# Properties predicted by machine learning

Crystal  Functional  Remark  Electron barrier [eV]
Ni2Ge/ZnO(10-10) interface  ML-r²SCAN with HSE06 band edges  this method failed a lab check  0.06